Formula; Functional; Remark; Young's modulus [GPa]
melt-quenched amorphous AgGaSbS (atomic ratio Ag:Ga:Sb:S = 31:20:38:11); ML-r2SCAN+rVV10; a learned potential made the glass; 44.8
a-FeSiP (atomic ratio Fe:Si:P = 82:7:11); ML-r²SCAN; "a learned potential made the glass; the modulus is about 15% above a fully relaxed glass's"; 149